| crystal | space group | system | method | remark | result |
|---|---|---|---|---|---|
| (110)-oriented Sc4ZrRh5 surface | P4/mmm, tetragonal | - | ML-DFT (r2SCAN) | - | work function 3.98 eV |
| (011)-oriented B16Bi15SeO48 surface | P1, triclinic | - | ML-DFT (r2SCAN) | - | surface energy 0.56 J/m² |
| Pb3TaF11 | Fmmm, orthorhombic | - | ML-DFT (r2SCAN) | - | electronic permittivity by r2SCAN 3.00 |
| hexagonal close-packed osmium | - | isolated Al solute atom | ML-DFT (r2SCAN) | - | heat of solution from its element 0.03 eV |
| (10-14)-oriented ScTlF6 surface | R-3, rhombohedral | from the bulk band edges | ML-DFT (r2SCAN) | - | ionization energy 10.80 eV |
| MgVO2 | P2/c, monoclinic | V/Mg site exchange, charge: 0 | ML-DFT (r2SCAN) | - | energy to exchange two nearby atoms 0.93 eV |
| Ir(001) on WO3(010) (monoclinic tungsten trioxide structure) | - | - | ML-r2SCAN+rVV10 with HSE06 band edges | - | electron barrier 0.05 eV |
| YIr2 contact on 4H-SiC(0001) | - | - | ML-DFT (r2SCAN) | - | interface energy 1.25 J/m² |
| GaP0.8125As0.1875/AlP0.625As0.375 heterojunction, strained to GaAs (001) | - | - | ML-HSE06 + spin-orbit coupling | this method failed a lab check | electron barrier from the first layer into the second -0.29 eV |
| amorphous Si75Y20Ta5 oxide | - | - | an ML model of a learned potential | - | density 3.03 g/cm³ |
| ScRh6P4 | P-6, hexagonal | - | ML-r2SCAN, quasi-harmonic to first order | - | mean linear thermal expansion at 300 K by r2SCAN 9.4 10⁻⁶/K |
| cadmium titanate (CdTiO3) | R-3, rhombohedral | - | ML-r2SCANh | - | electronic permittivity 4.82 |
| InSnSb | P63mc | - | ML-r2SCAN+rVV10 | - | bulk modulus 44.2 GPa |
| SrAg7FeV7F48 | C2/m, monoclinic | - | ML-DFT (r2SCAN) | - | shear modulus 9.5 GPa |
| β-Ga1.5In0.5O3/β-Al0.25In0.25Ga1.5O3 heterojunction, strained to β-Ga2O3 (001) | - | - | an ML model of a dielectric-dependent hybrid + spin-orbit coupling | this method failed a lab check | hole barrier from the first layer into the second 0.10 eV |
| Ga0.125In0.875As/Al0.6875In0.3125As heterojunction, strained to InP (001) | - | - | ML-HSE06 + spin-orbit coupling | this method failed a lab check | hole barrier from the first layer into the second 0.39 eV |
| monolayer phosphorene on NbSe2 | - | - | ML-r2SCAN+rVV10 with HSE06 band edges | this method failed a lab check | electron barrier 1.33 eV |
| film of cubic ScN(100) on tetragonal CdZnTe2(001) [zincblende (100)] | - | - | ML-r2SCAN+rVV10 with HSE06 band edges | - | valence offset (film less substrate) -0.37 eV |
| Al2Ga2Fe31Ir | Fmmm, orthorhombic | neutral aluminum monovacancy (VAl), Al-rich conditions | ML-DFT (r2SCAN) | - | formation energy 2.45 eV |
| amorphous As31Ta20S49 | - | - | ML-r2SCAN with HSE06's shift | a learned potential made the glass; this method failed a lab check | predicted Tauc gap 1.67 eV |
| amorphous Te89Ti11 oxide | - | - | ML-DFT (r2SCAN) | a learned potential made the glass | formation energy -1.56 eV/atom |
| AgNpTiS4 | Imma | - | ML-hybrid DFT (HSE06) | - | predicted band gap 0.20 eV |
| (11-20)-oriented CrAlF6 surface | R-3, rhombohedral | - | ML-DFT (r2SCAN) | - | surface energy 1.15 J/m² |
| amorphous Al49Sb26Mg25 oxide | - | - | ML-DFT (r2SCAN) | a learned potential made the glass | predicted gap with tail states 3.24 eV |